| Formula | Symmetry | System | Functional | Remark | Result |
|---|---|---|---|---|---|
| Cl8Mn3V | R-3m | at T = 300 K | ML-r2SCAN+rVV10 | - | isotopically pure lattice thermal conductivity 4 W/(m K) |
| Pt(001) on Li3PO4(010) (lithiophosphate structure) | - | - | ML-r2SCAN+rVV10 with HSE06 band edges | - | electron barrier 4.9 eV |
| monolayer WS2 on Cd(0001) | - | - | ML-r2SCAN+rVV10 with HSE06 band edges | this method failed a lab check | electron barrier 0.3 eV |
| a-SnO2-HfO2-P2O5 (molar ratio 64.1:27.2:8.7) | - | - | ML-r2SCAN with HSE06's shift | a learned potential made the glass; this method failed a lab check | predicted Tauc gap 3.4 eV |
| CoMg4Zn | I4/mcm | - | ML-r²SCAN | - | predicted band gap 0.0 eV |
| HfO4Si | I41/amd | Ta dopant on a Hf site | ML-r²SCAN | further charges may be stable | transition level above valence band (+1/0) 4.7 eV |
| Fm-3m ZrN(100) on R3m InSe(0001) | - | - | ML-r2SCAN+rVV10 | this method failed a lab check | work of separation 0.9 J/m² |
| Co2RhZn | R-3c | - | ML-GGA-PBEsol | - | predicted band gap 0.0 eV |
| Li2Se3Si | Cmc21 | Si on the Li site | ML-HSE | further charges may be stable | transition level above valence band (+1/0) 2.1 eV |
| crystalline ZrHfN2 in contact with amorphous HfO2, with 2 interfacial O atoms per nm² | - | - | ML-r²SCAN | a learned potential made the glass | unrelaxed work of separation 4.1 J/m² |
| a-Sb30Se26As24In20 | - | - | ML-r2SCAN+rVV10 | a learned potential made the glass | formation energy -0.1 eV/atom |
| AgLa16Ni8Pt7 | P4/m | - | ML-r²SCAN | - | formation energy -0.7 eV/atom |
| As4S3SiY8 | R-3m | - | ML-r²SCAN | - | plasma frequency 4.1 eV |
| Y2O3(110)/AlGaN2(100) [wurtzite (11-20)] | - | - | ML-r2SCAN+rVV10 | this method failed a lab check | work of separation 1.9 J/m² |
| BaFO2Pr | Imma | (121) face | ML-r²SCAN | 4f levels left out | ionization energy 4.4 eV |
| As11In5O24 | C2 | (As_In + In_As) defect complex, charge: 0 | ML-r²SCAN | - | energy to exchange two nearby atoms 1.8 eV |